Predictions of a model fitted to DFT for possibly hypothetical materials (not first-principles results):

La8ZnAl2 [Immm], (110) surface by an ML model of the study of adsorption in HSE06+D4 (starting from r2SCAN's structures) → adsorption energy of OH by HSE06+D4 -2.47 eV
GaSe [F-43m], As on Se's site, in the growth that favours it most by ML-r2SCAN with HSE06 band edges (remark: further charges may be stable) → formation energy with Fermi level in mid gap 0.38 eV